# Estimates from a network trained on simulations for real and hypothetical materials (not calculations)

[ML-r2SCAN+U] Sr₄TaFe₂AgO₁₀ (Pma2), at 300 K: anharmonic phonon linewidth as a percentage of phonon frequency (weighted by heat capacity) = 5.68
[ML-DFT (r2SCAN)] BaGd₂Be₂B₄PtO₁₃ (P4/mbm), at 300 K: anharmonic phonon linewidth as a percentage of phonon frequency (weighted by heat capacity) = 1.89
[ML-DFT (r2SCAN)] calcium beryllium sulfide (Ca₂BeS₃) (P2₁2₁2₁), at 300 K: anharmonic phonon linewidth as a percentage of phonon frequency (weighted by heat capacity) = 1.75
[ML-DFT (r2SCAN)] barium magnesium germanide (BaMg₃Ge₂) (R3̄m), at 300 K: anharmonic phonon linewidth as a percentage of phonon frequency (weighted by heat capacity) = 1.81
[ML-r2SCAN+rVV10] barium strontium calcium phosphide (BaSr₄CaP₄) (Pna2₁), at 300 K: anharmonic phonon linewidth as a percentage of phonon frequency (weighted by heat capacity) = 2.55
[ML-DFT (r2SCAN)] magnesium zirconium nitride (MgZrN₂) (I4₁/amd), at 300 K: anharmonic phonon linewidth as a percentage of phonon frequency (weighted by heat capacity) = 2.46
[ML-DFT (r2SCAN)] indium titanium niobium oxide (In₂TiNb₁₂O₃₃) (Cmmm), at 300 K: anharmonic phonon linewidth as a percentage of phonon frequency (weighted by heat capacity) = 5.74
[ML-r2SCAN+rVV10] SnGeS₄ (P4̄2c), at 300 K: anharmonic phonon linewidth as a percentage of phonon frequency (weighted by heat capacity) = 1.26
[ML-r2SCAN+rVV10] GdSc₇Te₁₄Pb₄Se₂ (I4₁/amd), at 300 K: anharmonic phonon linewidth as a percentage of phonon frequency (weighted by heat capacity) = 4.06
[ML-r2SCAN+rVV10] SnSeO (P6₃mc), at 300 K: anharmonic phonon linewidth as a percentage of phonon frequency (weighted by heat capacity) = 1.59
[ML-r2SCAN+U] tin chromium tantalum oxide (Sn₂CrTaO₆) (Fm3̄m), at 300 K: anharmonic phonon linewidth as a percentage of phonon frequency (weighted by heat capacity) = 6.29
[ML-r2SCAN+rVV10] hafnium tin oxide (HfSnO₄) (P2/m), at 300 K: anharmonic phonon linewidth as a percentage of phonon frequency (weighted by heat capacity) = 1.15
[ML-r2SCAN+rVV10] CaCuScTe₂Se (Cmcm), at 300 K: anharmonic phonon linewidth as a percentage of phonon frequency (weighted by heat capacity) = 3.25
[ML-r2SCAN+U] Al₂MnO₄(AsO₄) (I4̄m2), at 300 K: anharmonic phonon linewidth as a percentage of phonon frequency (weighted by heat capacity) = 1.83
[ML-r2SCAN+U] Ca₃MgCo₂(CO₃)₆ (P1̄), at 300 K: anharmonic phonon linewidth as a percentage of phonon frequency (weighted by heat capacity) = 2.21
[ML-DFT (r2SCAN)] Ca4SbPO (I4mm), at 300 K: anharmonic phonon linewidth as a percentage of phonon frequency (weighted by heat capacity) = 3.38
[ML-r2SCAN+rVV10] BaCaSeS (R3m), at 300 K: anharmonic phonon linewidth as a percentage of phonon frequency (weighted by heat capacity) = 1.62
[ML-r2SCAN+rVV10] AgMnInSe3 (Cm), at 300 K: anharmonic phonon linewidth as a percentage of phonon frequency (weighted by heat capacity) = 4.92
[ML-DFT (r2SCAN)] KSi₂(TaO₄)₃ (R3̄c), at 300 K: anharmonic phonon linewidth as a percentage of phonon frequency (weighted by heat capacity) = 4.41
[ML-DFT (r2SCAN)] Sr₂BaGe₂O₇ (P4̄2₁m), at 300 K: anharmonic phonon linewidth as a percentage of phonon frequency (weighted by heat capacity) = 5.48
[ML-DFT (r2SCAN)] beryllium iridium oxide (Be₃₅IrO₃₆) (P3m1), at 300 K: anharmonic phonon linewidth as a percentage of phonon frequency (weighted by heat capacity) = 0.49
[ML-r2SCAN+U] ZrMn3Mo4O16 (I41md), at 300 K: anharmonic phonon linewidth as a percentage of phonon frequency (weighted by heat capacity) = 2.47
[ML-DFT (r2SCAN)] mercury zinc sulfide (Hg₃ZnS₄) (Cmcm), at 300 K: anharmonic phonon linewidth as a percentage of phonon frequency (weighted by heat capacity) = 6.90
[ML-DFT (r2SCAN)] C9H15NO7S (P1), at 300 K: anharmonic phonon linewidth as a percentage of phonon frequency (weighted by heat capacity) = 5.81
[ML-r2SCAN+U] MgNiPt2O6 (Cmmm), at 300 K: anharmonic phonon linewidth as a percentage of phonon frequency (weighted by heat capacity) = 1.02
[ML-DFT (r2SCAN)] SrGeSeO₆ (Cmc2₁), at 300 K: anharmonic phonon linewidth as a percentage of phonon frequency (weighted by heat capacity) = 1.49
[ML-DFT (r2SCAN)] PuTaCuAgF₁₂ (P1̄), at 300 K: anharmonic phonon linewidth as a percentage of phonon frequency (weighted by heat capacity) = 7.59
[ML-r2SCAN+rVV10] AgAlTeSe (Cc), at 300 K: anharmonic phonon linewidth as a percentage of phonon frequency (weighted by heat capacity) = 3.91
[ML-DFT (r2SCAN)] scandium tellurate (Pnnm), at 300 K: anharmonic phonon linewidth as a percentage of phonon frequency (weighted by heat capacity) = 1.30
[ML-r2SCAN+rVV10] Rb₃SbO₃ (P2₁3), at 300 K: anharmonic phonon linewidth as a percentage of phonon frequency (weighted by heat capacity) = 5.84
[ML-r2SCAN+rVV10] bismuth indium selenide (Bi₂In₄Se₉) (P2₁/m), at 300 K: anharmonic phonon linewidth as a percentage of phonon frequency (weighted by heat capacity) = 5.08
[ML-DFT (r2SCAN)] Ca6N3H2 (C2/m), at 300 K: anharmonic phonon linewidth as a percentage of phonon frequency (weighted by heat capacity) = 2.69